Formula & Functional & Remark & E_c − E_F at the interface [eV] \\
\hline
VPd₃ on top of SiGe(001) & ML-r2SCAN with HSE06 band edges & this method failed a lab check & 0.76 \\